ScSn2–InP(001) interface; ML-r2SCAN with HSE06 band edges (remark: this method failed a lab check); electron barrier height 0.0 eV
ScRu–N-terminated diamond(001) interface; ML-r2SCAN with HSE06 band edges (remark: this method failed a lab check); electron barrier height 3.5 eV
HfGa3–InAs(110) interface; ML-r2SCAN with HSE06 band edges (remark: this method failed a lab check); electron barrier height -0.5 eV
MgY–InAlP2(110) interface; ML-r2SCAN with HSE06 band edges (remark: this method failed a lab check); electron barrier height 0.9 eV
Fe3Ge–β-Ga2O3(-201) interface; ML-r2SCAN with HSE06 band edges (remark: this method failed a lab check); electron barrier height 0.5 eV
RhAs on 4H-SiC(000-1); ML-r2SCAN with HSE06 band edges (remark: this method failed a lab check); electron barrier height 1.2 eV
VP–GaN(0001) interface; ML-r2SCAN with HSE06 band edges (remark: this method failed a lab check); electron barrier height 1.2 eV
YIn3 on F-terminated diamond(111); ML-r2SCAN with HSE06 band edges (remark: this method failed a lab check); electron barrier height 0.4 eV
Fe3Si–Si(001) interface, with S segregation; ML-r2SCAN with HSE06 band edges (remark: this method failed a lab check); electron barrier height 0.5 eV
CaMg2–Ga2AsP(110) interface; ML-r2SCAN with HSE06 band edges (remark: this method failed a lab check); electron barrier height 0.9 eV
Ti3Pt–Cd2SeTe(001) interface; ML-r2SCAN with HSE06 band edges (remark: this method failed a lab check); electron barrier height 0.0 eV
VPd3–β-Ga2O3(010) interface; ML-r2SCAN with HSE06 band edges (remark: this method failed a lab check); electron barrier height 0.5 eV